Please note that all values here are machine-learned estimates of the indicated method's results, not actual calculations or measurements. Some random noise has been added.

System: the chromium(110)/C-terminated tungsten carbide (0001) interface after the addition of Ti at 9.6 atoms per nm² (remark: this method has passed no lab check, and failed one on pairs that react); functional: ML-estimated r²SCAN+rVV10; work of separation (relaxed, with the impurity staying on whichever surface gives the lower energy): about 3.8 J/m².
As for nickel(111) bonded to β-gallia-type alumina(100) with O at a coverage of 1/2 ML in between (remark: this method failed a lab check: a work of adhesion's change between two substrates), the separation energy per unit area (after relaxation, impurity kept on the side that minimizes the energy) with ML-estimated r²SCAN+rVV10 comes out at about 0.8 J/m².
Density functional theory with ML-estimated r²SCAN+rVV10 puts the relaxed separation energy per unit area for molybdenum monoboride (112) coated with AgMg(110), with C at 13.0 atoms per nm² at the boundary (remark: this method has passed no lab check, and failed one on pairs that react) at 1.9 J/m².
Here the relaxed work of separation (impurity left on the energetically preferred surface) for tantalum(110) in contact with sodium chloride (001) across an interface containing a sheet density of 5.2e14 S atoms per cm² (remark: not checked against measurements) is given by ML-estimated r²SCAN as 0.2 J/m².
The ML-estimated r²SCAN+rVV10 number for the interfacial work of separation (both surfaces relaxed, impurity retained by the one that binds it more strongly) of an overlayer of tin(100) on zinc tungstate (010) with O at a dose of 1.2e15 cm^-2 at the buried interface (remark: this method failed a lab check: a work of adhesion's change between two substrates) is 0.4 J/m².
We report the ML-estimated r²SCAN+rVV10 impurity-modified work of separation for hafnium(0001) deposited over Mn at an areal density of 8.4 nm^-2 on Hf-terminated hafnium diboride (0001) (remark: this method has passed no lab check, and failed one on pairs that react) as 4.46 J/m².
The short answer is that the ML-estimated r²SCAN+rVV10 film-substrate work of separation (including relaxation, with the impurity remaining on the surface where it is more stable) for platinum(001) deposited over 1.2e15 atoms/cm² of O on Pd-terminated PdCoO2(0001) (remark: this method has passed no lab check, and failed one on pairs that react) is about 3.3 J/m².
This section concerns gallium phosphate (01-12) coated with platinum(001), with S at a coverage of 0.41 ML at the boundary (remark: not checked against measurements), whose relaxed separation work (lower of the values for leaving the impurity on the film or on the substrate) in ML-estimated r²SCAN is 0.1 J/m².
We consider the nickel monoaluminide (110)/cobalt disilicide (111) interface after the addition of H at a coverage of 1/3 ML (remark: not checked against measurements), for which the ML-estimated r²SCAN work of separation is 1.80 J/m².
The ML-estimated r²SCAN relaxed separation work for indium(101) in contact with scandium diboride (10-11) across an interface containing 1.22 ML of Zr (remark: not checked against measurements) is 2.59 J/m².
The ML-estimated r²SCAN+rVV10 prediction for the work of separation (relaxed separated slabs minus the joined interface, per unit area, with the impurity on its preferred side) of copper(001) in contact with titanium carbide (110) across an interface containing a sheet density of 2.5e14 S atoms per cm² (remark: this method has passed no lab check, and failed one on pairs that react) is about 3.1 J/m².
